Properties predicted by machine learning for real and hypothetical materials (not calculations)

melt-quenched amorphous Ga21Te71S8 by ML-r2SCAN+D3 (remark: a learned potential made the glass) -> formation energy -0.14 eV/atom
melt-quenched amorphous As31Ga12Se57 by ML-r2SCAN+D3 (remark: a learned potential made the glass) -> formation energy -0.18 eV/atom
melt-quenched amorphous 83.7SiO2-14Ta2O5-2.3Al2O3 (mol%) by ML-DFT-r2SCAN (remark: a learned potential made the glass) -> formation energy -2.93 eV/atom
melt-quenched amorphous 50Al2O3-38.7La2O3-11.3SiO2 (mol%) by ML-DFT-r2SCAN (remark: a learned potential made the glass) -> formation energy -3.38 eV/atom